A machine-learned model estimated all of the following values to approximate the stated functional; they are not calculations or measurements. Some random noise has been added.

The surrogate r2SCAN prediction for the solute segregation energy (energy with the dopant at its preferred interface site less that with it in the semiconductor) of S on a host lattice site at the Cr (bcc)/Si(001) interface (remark: an idealized interface) is -1.95 eV.
The defect-defect binding energy for monoclinic HfO2 with an extra Li atom between lattice sites sitting right next to one Na atom in an interstitial position (remark: all defects neutral), according to surrogate HSE06, is 1.38 eV.
The surrogate HSE06 number for the pair stabilization energy (energy saved by combining two neutral defects into a neutral complex) of the F-on-Ge substitution and an extra Ni atom between lattice sites side by side in SiGe, ordered as zinc blende (the real alloy is random) is about 2.26 eV.
Surrogate r2SCAN puts the work of separation (relaxed separated slabs minus the joined interface, per unit area, with the impurity on its preferred side) for the interface between Ta(110) and ZrO2(001) (tetragonal zirconia structure) containing 6.5e14 F atoms per square centimetre (remark: not checked against measurements) at about 1.4 J/m².
The predicted relaxed adhesion energy (work per area to split the interface, minimized over which surface keeps the impurity) for the interface between Ni(111) and LaOBr(001) (matlockite structure) containing 1/3 ML of Cl (remark: this method failed a lab check: a work of adhesion's change between two substrates), using surrogate r2SCAN+rVV10, is about 0.3 J/m².
Checked the surrogate HSE06 neutral-pair binding energy (positive when the pair is more stable than its separate neutral parts) for one Ga atom in place of a host Ge atom directly beside the Ga-on-Ge substitution in Ge and got about 0.2 eV.
Property: relaxed film-substrate work of separation; system: a film of TiAl(101) on Hf-ended orthorhombic perovskite-type SrHfO3(010) with a sheet density of 1.0e15 C atoms per cm² at the interface (remark: this method failed a lab check: a work of adhesion's change between two substrates); surrogate r2SCAN+rVV10 value: 1.1 J/m².
In the surrogate r2SCAN+rVV10 description of Ru(0001) deposited over a sheet density of 7.2e14 O atoms per cm² on MgO(110) (rock salt structure) (remark: this method failed a lab check: a work of adhesion's change between two substrates), the relaxed film-substrate work of separation is 1.45 J/m².
